Within ML-r2SCAN+rVV10 and r2SCAN, Ag47RhS24 (Amm2, orthorhombic) is found to have a maximum effective transverse piezoelectric stress constant of a clamped thin film of 0.43 C/m².